Machine-learning estimates (not calculations):

[ML-r2SCAN, quasi-harmonic to first order] AlCa3N (Pm-3m): αV/3 at 300 K (r2SCAN) = 13 ×10⁻⁶ K⁻¹
[ML-r2SCAN, quasi-harmonic to first order] Ni2Os4Sc3 (Cmcm): αV/3 at 300 K (r2SCAN) = 7 ×10⁻⁶ K⁻¹
[ML-r2SCAN, quasi-harmonic to first order] yttrium indate (R-3c): αV/3 at 300 K (r2SCAN) = 6 ×10⁻⁶ K⁻¹
[ML-DFT (r2SCAN)] B2SSc (Cmcm): average linear thermal expansion coefficient at 300 K = 8 ×10⁻⁶ K⁻¹
[ML-r2SCAN, quasi-harmonic to first order] IrRh2W (Amm2): αV/3 at 300 K (r2SCAN) = 7 ×10⁻⁶ K⁻¹
[ML-r2SCAN, quasi-harmonic to first order] ordered Hf10.5Zr0.5Si2 (P2_13): αV/3 at 300 K (r2SCAN) = 7 ×10⁻⁶ K⁻¹
[ML-DFT (r2SCAN)] ordered Zr0.125Ti0.875O (Fm-3m): average linear thermal expansion coefficient at 300 K = 8 ×10⁻⁶ K⁻¹
[ML-r2SCAN, quasi-harmonic to first order] BaLa2MgO5 (I4/mcm): αV/3 at 300 K (r2SCAN) = 14 ×10⁻⁶ K⁻¹
[ML-r2SCAN+rVV10, quasi-harmonic to first order] Bi2MgTe4 (R-3m): αV/3 at 300 K (r2SCAN) = 15 ×10⁻⁶ K⁻¹
[ML-r2SCAN, quasi-harmonic to first order] Ba4Nb11O31Sn2 (P2_1/m): αV/3 at 300 K (r2SCAN) = 7 ×10⁻⁶ K⁻¹
[ML-r2SCAN, quasi-harmonic to first order] C3ScTa2 (P-3m1): αV/3 at 300 K (r2SCAN) = 6 ×10⁻⁶ K⁻¹
[ML-r2SCAN, quasi-harmonic to first order] GaRu3 (Pm-3m): αV/3 at 300 K (r2SCAN) = 10 ×10⁻⁶ K⁻¹
[ML-r2SCAN, quasi-harmonic to first order] K2Na3N15 (P1): αV/3 at 300 K (r2SCAN) = 38 ×10⁻⁶ K⁻¹
[ML-r2SCAN, quasi-harmonic to first order] Ni3Rh4Ta (P4/mmm): αV/3 at 300 K (r2SCAN) = 10 ×10⁻⁶ K⁻¹
[ML-r2SCAN, quasi-harmonic to first order] yttrium monotelluride (P1): αV/3 at 300 K (r2SCAN) = 12 ×10⁻⁶ K⁻¹
[ML-r2SCAN, quasi-harmonic to first order] BaMgO2 (R-3m): αV/3 at 300 K (r2SCAN) = 16 ×10⁻⁶ K⁻¹